a-Al46B34Co20 | ML-r2SCAN (remark: a learned potential made the glass) | E_form -0.08 eV atom⁻¹
zinc sulfide ZnS in F-43m, No. 216, V(Zn) migration, ion charge: 2, path: the easiest | ML-HSE06 on a learned potential's paths | migration energy 1.24 eV
non-crystalline B2O3-Ta2O5-BaO (molar ratio 50:19.5:30.5) | ML-r2SCAN with HSE06's shift (remark: a learned potential made the glass; this method failed a lab check) | predicted optical gap E_opt from Tauc extrapolation 5.24 eV
R3m GeTe(11-20) on R-3m Bi2Te2S(0001) | ML-r2SCAN+rVV10 with HSE06 band edges | valence band offset of GeTe with respect to Bi2Te2S 0.69 eV
lanthanum iron oxide LaFe3O6 in Ia-3, No. 206, V(O) | ML-HSE06 (remark: further charges may be stable) | (+/0) defect level above the top of the valence band 2.48 eV
H9C5I3N6F in Pm | ML-r2SCAN+rVV10 (remark: without LO-TO splitting) | highest optical phonon frequency at Γ 3738 cm-1
non-crystalline Se38Ge31Te19S12 | ML-r2SCAN+rVV10 (remark: a learned potential made the glass) | E_form -0.14 eV atom⁻¹
manganese nickel tin oxide MnNi2SnO6 in R3, No. 146 | ML-HSE06 | optical permittivity ε_opt 5.78
yttrium silicide Y2Si5 in I4/mmm, No. 139 | ML-PBEsol | predicted Eg 0.00 eV
TiC(100)/1L WSe2 | ML-r2SCAN+rVV10 | work of separation without relaxation 0.43 J/m²
ordered SrMnIn1.5Ga1.5Si in I-4, No. 82 | ML-r2SCAN | heat of formation -0.28 eV atom⁻¹
NaLi2V2BMo2O14 in R3 | ML-r2SCAN+rVV10 | heat of formation -2.37 eV atom⁻¹
Ga5Pr3O12 garnet | ML-HSE06 with spin-orbit coupling where it matters, over all directions | average electron effective mass 0.37 m₀
β-Ga2O3/β-(Al0.125Ga0.875)2O3 heterojunction, pseudomorphic on β-Al0.75Ga1.25O3(010) | an ML model of a dielectric-dependent hybrid with spin–orbit coupling (remark: this method failed a lab check) | valence band offset of β-Ga2O3 with respect to β-Al0.25Ga1.75O3 -0.03 eV
Cd3Sb/Al2O3 | ML-r2SCAN (remark: a learned potential made the glass; this method failed a lab check) | metal gate effective work function 3.97 eV
β-Al0.75In0.5Ga0.75O3/β-Al0.25Ga1.75O3 on β-Al1.5In0.5O3(010) | an ML model of a dielectric-dependent hybrid with spin–orbit coupling (remark: this method failed a lab check) | valence band offset of β-Al0.75In0.5Ga0.75O3 with respect to β-Al0.25Ga1.75O3 0.02 eV
non-crystalline PbO-Ta2O5 (molar ratio 69.3:30.7) | ML-r2SCAN (remark: a learned potential made the glass) | static relative permittivity εr 21.8
uranium manganese silicide UMnSi in P-6m2, No. 187, (11-21) facet | ML-r2SCAN | specific surface energy 1.57 J/m²
barium zirconium telluride BaZrTe3 in Pnma, No. 62, Zr(Ba), in the growth that favours it most | ML-r2SCAN+rVV10 with HSE06 band edges (remark: further charges may be stable) | formation energy ΔEf with the Fermi level at the center of the bandgap 0.92 eV
Ta(110)–Pd2Si(10−11) interface | ML-r2SCAN+rVV10 (remark: this method failed a lab check) | ideal work of separation (W_sep) 3.79 J/m²
Ge(100)–Mg2Cu interface | ML-r2SCAN with HSE06 band edges (remark: this method failed a lab check) | electron Schottky barrier 0.44 eV
C10H8O6Pd in C2/c, No. 15 | ML-r2SCAN+rVV10 | effective mass of a hole (m*h) 7.0 m₀
amorphous In11Se78S11 | ML-r2SCAN with HSE06's shift (remark: a learned potential made the glass; this method failed a lab check) | predicted optical gap E_opt from Tauc extrapolation 1.33 eV
intermetallic Ti3IrPd2Ga3 in P-62m, No. 189 | ML-r2SCAN | predicted Eg 0.00 eV
ScO0.91N0.39 on AlGaAs2 | ML-r2SCAN with hybrid band edges (remark: a learned potential made the glass; this method failed a lab check) | conduction band offset of Sc1O0.91N0.39 with respect to AlGaAs2 0.77 eV
CaBi2 on InGaP2(001) | ML-r2SCAN with HSE06 band edges (remark: this method failed a lab check) | electron Schottky barrier 0.68 eV
barium strontium cobalt iodide Ba2Sr4Co6I3 in P-6m2, No. 187, (10-12) facet | ML-r2SCAN | work function φ 2.55 eV
radium titanium telluride Ra3TiTe5 in I4/mcm, No. 140 | ML-r2SCAN+rVV10 (remark: without LO-TO splitting) | highest optical phonon frequency at Γ 292 cm-1
CaSe(100) [Fm-3m]/SiGe(110) [F-43m] heterostructure | ML-r2SCAN+rVV10 with HSE06 band edges | valence band offset of CaSe with respect to SiGe -1.54 eV
actinium titanium oxide Ac3TiO6 in P2_1/c, No. 14 | ML-r2SCAN+U | heat of formation -3.56 eV atom⁻¹
lithium niobium oxide LiNb3O8 in Immm, No. 71 | ML-r2SCAN+rVV10 | predicted Eg 2.70 eV
c-BN(001)–CoGa3 interface | ML-r2SCAN with HSE06 band edges (remark: this method failed a lab check) | electron Schottky barrier 3.19 eV